Surrogate-model predictions

Formula	Functional	Remark	Interface separation energy [J/m2]
Pnma SrNbO3(010) on Cmc21 SrBi2Ta2O9(100)	surrogate r2SCAN+rVV10	this method failed a lab check: work of separation	3.21
TmTl(111)/MnPS3(001) interface	surrogate r2SCAN+rVV10	this method failed a lab check: work of separation	1.43
Gd2BiO2(101)/ZrRu(111) interface	surrogate r2SCAN+rVV10	-	2.65
PtSb(10-10)/LaN(100) interface	surrogate r2SCAN+rVV10	this method failed a lab check: work of separation	0.83